Estimates, from a fitted model

Table. ML-estimated ionization energy [electron-volts].
Ag3EuS3, 5.08
As7.9P0.1S8.1, 6.12
Al2Mg6Sr9As12, 3.80
GaBa3Sb3 (Cmce), 3.65
V7Br16, 6.52
BiNiS2, 5.48
Cs7Lu4NiF21, 6.43
Na2RbAs (Fm-3m), 2.48
ZrS0.34Se1.66, 6.34
SnMnRb2S3, 3.99
Tl6Te3I19Br3, 6.18
copper(II) stannate, 7.27
Cd2.97Ga0.03As2 (I4_1/acd), 4.93
scandium triiodide, 6.53
CH6NGeBr3, 6.24
BeSiP2 (I-42d), 6.04
InCl3, 8.96